Predictions of a model fitted to DFT.

amorphous SiTaNaOx (Si:Ta:Na = 90:8:2) was studied in ML-r2SCAN with HSE06's shift (remark: a learned potential made the glass; this method failed a lab check), where its predicted Tauc gap equals 6.02 eV. amorphous Y0.57P0.43Ox was studied in ML-r2SCAN with HSE06's shift (remark: a learned potential made the glass; this method failed a lab check), where its predicted Tauc gap equals 6.52 eV. Within ML-r2SCAN with HSE06's shift, amorphous Ge–As–Se (7 at.% Ge, 40 at.% As and 53 at.% Se) (remark: a learned potential made the glass; this method failed a lab check) is found to have a predicted Tauc gap of 1.52 eV. amorphous Nb0.58Si0.23Zr0.19Ox was studied in ML-r2SCAN with HSE06's shift (remark: a learned potential made the glass; this method failed a lab check), where its predicted Tauc gap equals 4.36 eV. Within ML-r2SCAN with HSE06's shift, amorphous In0.41Sn0.22Al0.19Si0.18Ox (remark: a learned potential made the glass; this method failed a lab check) is found to have a predicted Tauc gap of 3.02 eV. Within ML-r2SCAN with HSE06's shift, amorphous Si0.71Zr0.18Al0.11Ox (remark: a learned potential made the glass; this method failed a lab check) is found to have a predicted Tauc gap of 5.93 eV. Within ML-r2SCAN with HSE06's shift, amorphous Te0.65W0.35Ox (remark: a learned potential made the glass; this method failed a lab check) is found to have a predicted Tauc gap of 3.56 eV. Within ML-r2SCAN with HSE06's shift, amorphous Se38W29Si23Sn10 oxide (remark: a learned potential made the glass; this method failed a lab check) is found to have a predicted Tauc gap of 4.12 eV. amorphous P0.59Ba0.41Ox was studied in ML-r2SCAN with HSE06's shift (remark: a learned potential made the glass; this method failed a lab check), where its predicted Tauc gap equals 6.58 eV. Within ML-r2SCAN with HSE06's shift, amorphous Ti–Ge–Se (10 at.% Ti, 7 at.% Ge and 83 at.% Se) (remark: a learned potential made the glass; this method failed a lab check) is found to have a predicted Tauc gap of 1.47 eV. amorphous Si0.48Al0.4Y0.12Ox was studied in ML-r2SCAN with HSE06's shift (remark: a learned potential made the glass; this method failed a lab check), where its predicted Tauc gap equals 6.46 eV. amorphous GeZrOx (Ge:Zr = 64:36) was studied in ML-r2SCAN with HSE06's shift (remark: a learned potential made the glass; this method failed a lab check), where its predicted Tauc gap equals 5.10 eV.